Surrogate-model predictions for real and hypothetical materials (not calculations)

- BiHfMg14 (20-21) surface (space group P-6m2, no. 187): ML-RPBE ΔE_O (RPBE) -2.17 eV
- MnPd8 (001) surface (space group I4/mmm, no. 139): an ML model of the study of adsorption in HSE06+D4 (starting from r²SCAN+rVV10's structures) energy change on sulfur adsorption using the HSE06 hybrid functional with Grimme's D4 dispersion -2.07 eV
- C26H36MnN2O14 (011) surface (space group P-1, no. 2): an ML model of the study of adsorption in HSE06 (starting from r²SCAN+rVV10's structures) CO adsorption energy (HSE06) -0.05 eV
- HfN4Ti5 (01-12) surface (space group R-3m, no. 166): an ML model of the study of adsorption in HSE06+D4 (starting from r²SCAN's structures) energy change on oxygen adsorption using the HSE06 hybrid functional with Grimme's D4 dispersion -3.31 eV
- Cr2Ge4Ti3 (100) surface (space group P21/c, no. 14): ML-r2SCAN DFT-r2SCAN adsorption energy of atomic fluorine -1.94 eV
- Rh2Ta (001) surface (space group Cmcm, no. 63): ML-r2SCAN r²SCAN adsorption energy of HCOO -2.63 eV
- CaF2-type nickel disilicide (110) surface: ML-RPBE ΔE_O (RPBE) -0.60 eV
- AsP2S3Y6 (010) surface (space group C2/m, no. 12): ML-r2SCAN r²SCAN adsorption energy of CO -0.79 eV